Surrogate-model predictions

Pmn21 WTe2(001) with a Pm-3m LaPd3(110) overlayer by estimated r2SCAN+rVV10 → interface separation energy 1.3 J m-2
P21/c PrCuS2(001) with a Fm-3m DyH2(111) overlayer by estimated r2SCAN+rVV10 (remark: this method failed a lab check: work of separation) → interface separation energy 1.3 J m-2